formula & symmetry & system & functional & remark & result \\
\hline
Pd2Pt3Ga & R-3m & neutral platinum vacancy (V_Pt), Pt-rich & ML-r²SCAN & - & formation energy E_f 1.10 eV \\
Sc2ZrPd4Ge4 & Immm & - & ML-r²SCAN & - & B0 142 GPa \\
amorphous LaN0.14O1.29/GaN stack & - & - & ML-r2SCAN with hybrid band edges & a learned potential made the glass; this method failed a lab check & conduction band offset (La1O1.29N0.14 relative to GaN) 1.16 eV \\
Pd5Si & C2/m & - & ML-r2SCAN, from the Fermi surface & - & average plasma frequency 4.75 eV \\